ML-r²SCAN gives Be2GaGe2Zn [Pmm2, orthorhombic] a L* value of 78.5.
ML-r2SCAN+U gives FeLaMn2O9Zn2 [P-3c1, trigonal] a magnetization M of 0.001 μB/atom.
ML-r²SCAN gives CuMgY2Zn2 [P-6m2, hexagonal] a L* value of 77.8.
ML-r2SCAN+U shifted to the HSE06 gap gives CdF9KNi2Rb2 [P2/m, monoclinic] an optical absorption edge at 10 μm⁻¹ (direct transitions only) of 6.96 eV.